Estimated by a model fitted to DFT

RhSi(100) [P2_13] on TbTe(100) [Fm-3m]; ML-predicted r2SCAN+rVV10; work of separation: 1.61 J/m²
Ni(111) on top of BaWO4(001); ML-predicted r2SCAN+rVV10 (remark: this method failed a lab check: a work of adhesion's change between two substrates); work of separation: 0.74 J/m²
Na3PaF8(110) [I4/mmm] on GaP(110) [F-43m]; ML-predicted r2SCAN+rVV10; work of separation: 0.4 J/m²
TbHg(100) [Pm-3m] on AuZn(110) [Pm-3m]; ML-predicted r2SCAN+rVV10; work of separation: 2.53 J/m²
In(110) [I4/mmm] on MgBe2N2(10-11) [P-3m1]; ML-predicted r2SCAN+rVV10 (remark: this method failed a lab check: work of separation); work of separation: 0.38 J/m²
LiB3O5(100) [Pna2_1] on RbCl(110) [Fm-3m]; ML-predicted r2SCAN+rVV10; work of separation: 0.49 J/m²
YNi2(111) [Fd-3m] on BaZnF4(010) [Cmc2_1]; ML-predicted r2SCAN+rVV10 (remark: this method failed a lab check: work of separation); work of separation: 0.93 J/m²
Pnma LaAsTe(001) on Fm-3m CaS(100); ML-predicted r2SCAN+rVV10; work of separation: 0.83 J/m²